Estimates for ideal, clean interfaces

formula	method	remark	work of separation [J m-2]
Zr3GeO8(001) grown on BaGeF6(10-10)	estimated r²SCAN+rVV10	-	0.57
Cmcm ZrGe2(010) on Pnnm PtGe2(010)	estimated r²SCAN+rVV10	-	2.37
Ge(100) grown on RuSi(110)	estimated r²SCAN+rVV10	-	2.2
TiAl(101) deposited on TiO2-terminated cubic perovskite-structured SrTiO3(001)	estimated r²SCAN+rVV10	this method failed a lab check: a work of adhesion's change between two substrates	2.16